{"formula": "Cd2ZnS3", "sg": "Cc, monoclinic", "case": "Li_Zn center, under the most favorable growth conditions for the defect", "xc": "ML-r2SCAN with HSE06 band edges", "remark": "further charges may be stable", "midgap formation energy [eV]": 0.22}
{"formula": "KGeSb", "sg": "P6_3mc, hexagonal", "case": "Sn_Sb center, under the most favorable growth conditions for the defect", "xc": "ML-r2SCAN+rVV10 with HSE06 band edges", "remark": "further charges may be stable", "midgap formation energy [eV]": 0.15}
{"formula": "GaCuS2", "sg": "I-42d, tetragonal", "case": "Si_Ga center, under the most favorable growth conditions for the defect", "xc": "ML-r2SCAN with HSE06 band edges", "remark": "further charges may be stable", "midgap formation energy [eV]": 0.59}
{"formula": "GaInN2", "sg": "Pna2_1, orthorhombic", "case": "Eu_In center", "xc": "an ML model of the study of a defect (r2SCAN, against HSE06's band edges)", "remark": "further charges may be stable", "ΔHf of the defect at EF = E_VBM + Eg/2 in its most favorable growth limit [eV]": 1.38}
{"formula": "Al4CO4", "sg": "Cmc21", "case": "interstitial F, in the growth that favours it most", "xc": "ML-r2SCAN with HSE06 band edges", "remark": "further charges may be stable", "midgap formation energy [eV]": 2.91}
{"formula": "HgMg3S4", "sg": "Pmn2_1, orthorhombic", "case": "Co_Mg center, under the most favorable growth conditions for the defect", "xc": "ML-r2SCAN with HSE06 band edges", "remark": "further charges may be stable", "midgap formation energy [eV]": 0.20}
{"formula": "VTaRb6S8", "sg": "Pmmm, orthorhombic", "case": "Va_S center, under the most favorable growth conditions for the defect", "xc": "ML-r2SCAN+rVV10 with HSE06 band edges", "remark": "further charges may be stable", "midgap formation energy [eV]": 1.28}
{"formula": "SbPO3", "sg": "Pmm2, orthorhombic", "case": "v_Sb center, under the most favorable growth conditions for the defect", "xc": "ML-r2SCAN+rVV10 with HSE06 band edges", "remark": "further charges may be stable", "midgap formation energy [eV]": 1.62}
{"formula": "In2S3", "sg": "P6_1, hexagonal", "case": "Li_In center, under the most favorable growth conditions for the defect", "xc": "ML-r2SCAN with HSE06 band edges", "remark": "further charges may be stable", "midgap formation energy [eV]": 1.38}
{"formula": "LaScCu2O4", "sg": "Pbcn, orthorhombic", "case": "H_i center, under the most favorable growth conditions for the defect", "xc": "ML-r2SCAN with HSE06 band edges", "remark": "further charges may be stable", "midgap formation energy [eV]": 1.56}
{"formula": "Sb4Te3Se3", "sg": "Cm, monoclinic", "case": "Te_i center, under the most favorable growth conditions for the defect", "xc": "ML-r2SCAN+rVV10 with HSE06 band edges", "remark": "further charges may be stable", "midgap formation energy [eV]": 1.97}
{"formula": "Rb2BaC2O6", "sg": "R-3m, rhombohedral", "case": "N_O center, under the most favorable growth conditions for the defect", "xc": "ML-r2SCAN with HSE06 band edges", "remark": "further charges may be stable", "midgap formation energy [eV]": 2.16}